Rough figures, taken from calculations and perturbed at random.

Within the approximate r2SCAN meta-GGA approximation, the highest saddle-point energy for solute jumps for vacancy-assisted diffusion of substitutional Hf on Sn sites in rutile SnO2 (P4_2/mnm, q = -4) (remark: r2SCAN's barrier changed by -0.36 eV from the smaller supercell to the larger, so it may not be converged in the cell's size) takes the value about 3.43 eV.
The approximate r2SCAN+rVV10 with HSE06 band edges functional places the conduction-band edge of the film above that of the substrate for hexagonal AlN (10-10) on top of cubic CsBr (100) at about 0.1 eV.
Approximate HSE06 hybrid DFT predicts the metastable transition level ε(−/0) measured down from the CBM for Mg on C's site next to interstitial C in C (Fd-3m) (remark: Mg_C–C_i(0) has rearranged away from the named sites) to be about 2.41 eV.
Entry for a Be substitutional on Ga paired with a F substitutional on O in beta-Ga2O3 (C2/m): approximate HSE06 hybrid DFT pair binding energy (neutral pair from neutral constituents, positive = bound) = 4.60 eV.
For a system consisting of a bilayer with BiTeCl on top of InSe (remark: this method failed a lab check: barrier for holes), the approximate r2SCAN+rVV10 with HSE06 band edges valence-band edge of the bottom layer above that of the top layer is about 0.9 eV.
Evaluating the highest saddle-point energy for solute jumps for N migration by the vacancy mechanism in ZnSe (F-43m, zinc-blende, on Se's site, paired with a vacancy of Se, charge +1) with approximate r2SCAN meta-GGA gives 2.67 eV.
Note on substitutional In on Si site 4 (1 Ti and 4 Si neighbors) in layer 2 of the a-Ti0.50Si0.50/Si interface (sample 4): energy change on segregation from the bulk with approximate r2SCAN (VASP, relaxed, spin orbit: False) is -1.2 eV.
This section concerns P-4m2 Si3Ge(110) [diamond structure (100)] on Pm-3m KZnF3(100), whose conduction-band edge of the film above that of the substrate in approximate r2SCAN+rVV10 with HSE06 band edges is about -2.70 eV.
The approximate r2SCAN meta-GGA transition level ε(−/2+) measured from the VBM for a C substitutional on O paired with a F substitutional on O in monoclinic HfO2 (P2_1/c) is 2.01 eV.
Turning to a bilayer with ZrSeS on top of MoTe2 (remark: this method failed a lab check: barrier for holes), the approximate r2SCAN+rVV10 with HSE06 band edges valence-band edge of the bottom layer above that of the top layer amounts to 0.6 eV.
The value we adopt for the approximate r2SCAN meta-GGA solute–vacancy pair binding energy (negative = repulsive) of vacancy-assisted diffusion of substitutional Ge on Cu sites in fcc Cu (Fm-3m) is 0.30 eV.
Our approximate HSE06 hybrid DFT estimate of the band offset shift (In0.5Al0.5As − InP) for Sb_As or Sb_P at the In0.5Al0.5As/InP(001) interface (1.43×10¹⁴ per cm²) is 0.00 eV.
For La in Ta at 650 K, the approximate r2SCAN meta-GGA intergranular segregation free energy is about -1.29 eV.
